Properties predicted by machine learning for known or invented materials (not calculations)

ML-hybrid DFT (HSE06) gives Al on Ti's site in BaTiF6 [R-3m] (remark: further charges may be stable) a (0/1−) CTL above the VBM of 1.6 eV.
ML-hybrid DFT (HSE06) gives F on O's site in AgScO2 [R-3m] (remark: further charges may be stable) a (0/1−) CTL above the VBM of 3.1 eV.
ML-r2SCAN+rVV10 gives NdPdI(0001) surface [#164] an E_surf of 0.1 J/m².
ML-DFT (r2SCAN) predicts that InGaAs₂ (001) covered by Pd₂Ga has an interface energy E_int of 0.8 J/m².
ML-HSE06 with spin–orbit coupling predicts that the junction between InAlN (In fraction 0.3125) and AlGaN (Al fraction 0.375), (10−10) orientation, at the in-plane lattice constant of Cd₀.₀₆₂₅Zn₀.₉₃₇₅O (remark: this method failed a lab check) has a band offset VBM(first layer) − VBM(second layer) of 0.0 eV.
ML-hybrid DFT (HSE06) predicts that Sr₆Y₄In₂Hg₅Pb₃ [#225] has an estimated E_g of 0.0 eV.
ML-DFT (r2SCAN) predicts that K₅Na₅Ca₂H₁₄ [#63] has an electron effective mass m* of 0.8 m₀.
ML-DFT (r2SCAN) predicts that La₃Zr₂Mn₂In₁₅Rh₁₀ [#71] has a Drude plasma energy ħΩ_p of 2.3 eV.
ML-DFT (r2SCAN) gives amorphous Pt82Al18 oxynitride with 14% N (remark: a learned potential made the glass) an estimated bandgap energy with band tails included of 2.2 eV.
ML-hybrid DFT (HSE06) predicts that RaSeBr₆(10-17) surface [#166] (from the bulk band edges) has an E_vac − E_VBM of 6.9 eV.
ML-HSE06 with spin–orbit coupling gives the junction between ZnSeTe (Te fraction 0.6875) and Al₀.₃₇₅Ga₀.₆₂₅As₀.₀₆₂₅P₀.₉₃₇₅, (001) orientation, at the in-plane lattice constant of GaAs (remark: this method failed a lab check) a band offset CBM(second layer) − CBM(first layer) of -0.5 eV.
ML-hybrid DFT (HSE06) predicts that a C dopant on an O site in Ba₂SiO₄ [#116] (remark: further charges may be stable) has a (1+/0) CTL above the VBM of 2.7 eV.
ML-DFT (r2SCAN) gives the (001) surface of Ti2CuAu3In2 [P-4m2] an E_surf of 1.2 J/m².
ML-r2SCAN+rVV10 with HSE06 band edges predicts that CuPd(110) on LiF(001) (rock salt structure) has a Schottky barrier to the conduction band of 6.4 eV.
ML-DFT (r2SCAN) predicts that Hg in Cu at 400 K has a grain-boundary segregation free energy ΔG_seg of -0.6 eV.
ML-r2SCAN+rVV10 predicts that LiLuTe₂ [#166] has an electron effective mass m* of 0.4 m₀.
ML-r2SCAN+rVV10 gives C₇H₈BNO₂ [#19] an electron effective mass m* of 5 m₀.
ML-HSE06 with spin–orbit coupling gives the junction between GaAsP (P fraction 0.5) and AlP, (001) orientation, at the in-plane lattice constant of AlP (remark: this method failed a lab check) a band offset VBM(first layer) − VBM(second layer) of 1.0 eV.
ML-r2SCAN+rVV10 predicts that Al (100) (Fm-3m)/Bi₂GeTe₄ (0001) (R-3m) (remark: this method failed a lab check) has a work of separation W_sep of 0.5 J/m².
ML-DFT (r2SCAN) gives a neutral Sc-site vacancy in BaSc₂W₃O₁₀ [#11] (μ_Sc at the Sc-rich limit) a ΔE_f of 6.0 eV.
ML-DFT (r2SCAN) predicts that NaLi2CeSb2 [P-3m1] has a compression modulus of 38 GPa.
ML-HSE06 with spin–orbit coupling gives the junction between InGaAs (In fraction 0.25) and AlGaP (Al fraction 0.6875), (110) orientation, at the in-plane lattice constant of GaAs (remark: this method failed a lab check) a band offset CBM(second layer) − CBM(first layer) of 0.2 eV.
ML-r2SCAN+rVV10 predicts that Sr₂CaSnSe₂S₂ [#8] has an electron effective mass m* of 0.3 m₀.
ML-r2SCAN on a learned potential's paths predicts that Mn migration by the vacancy mechanism in Mn2CoSn [Imm2] (path: the easiest) has a migration barrier of 0.8 eV.